A machine-learned model estimated all of the following values to approximate the stated functional; they are not calculations or measurements. Some random noise has been added.

Method: ML-predicted HSE06; property: pairwise binding energy; structure: a pair of adjacent defects in monolayer MoTe2 comprising the P_Mo substitutional defect and the Co_Te substitutional defect (remark: all defects neutral); value: 1.72 eV.
The relaxed separation energy per unit area obtained with ML-predicted r2SCAN+rVV10 for the Rh(111)/HfO2(001) (tetragonal zirconia structure) boundary decorated with 10.5 atoms/nm² of H (remark: this method failed a lab check: a work of adhesion's change between two substrates) is 0.5 J/m².
When the W interstitial at the interface that Si(001) forms with amorphous Ga0.9Al0.1O1.5 (remark: an idealized interface; a learned potential made the glass) is treated with ML-predicted r2SCAN, the segregation energy per atom (most stable interface position minus a position inside the semiconductor) is about -0.1 eV.
For Ni at an interstitial site adjacent to an extra Zr atom between lattice sites in TiO2 (P42/mnm), the pair binding energy (energy of the isolated neutral defects minus that of the neutral pair) expected from ML-predicted HSE06 is -0.8 eV.
Here the neutral complex binding energy for one Zr atom in an interstitial position immediately neighbouring a single N atom replacing O in ZnO is given by ML-predicted HSE06 as 2.93 eV.
Estimated relaxed work of separation for the Mo(110)/HfO2(111) (baddeleyite structure) boundary decorated with H impurities at 2.1e14 cm⁻² (remark: not checked against measurements) (ML-predicted r2SCAN): 0.9 J/m².
In this work, the defect-pair binding energy (all species neutral, positive for attraction) for a single Si vacancy next to one Be atom in place of a host Ge atom in SiGe at the ML-predicted HSE06 level is 1.3 eV.
Evaluating the neutral-state binding energy for the 1NN complex of the Sr-on-Sc substitution with the Li interstitial in Sc2O3 (Ia-3) with ML-predicted HSE06 gives 4.63 eV.
Note on an interstitial C atom and a single C interstitial side by side in Ge: pair dissociation energy (energy needed to split the neutral pair into isolated neutral defects) with ML-predicted HSE06 is about 2.73 eV.
For the neutral-interstitial binding energy for germanium containing the Mn interstitial attached to a vacancy with two S on neighbouring lattice sites, the ML-predicted HSE06 value is 2.90 eV.
Result for interstitial F bound to a dopant-vacancy complex of composition Te3V in Si, ML-predicted HSE06 level, capture energy (drop in energy on adding one neutral interstitial to the neutral cluster): 2.74 eV.
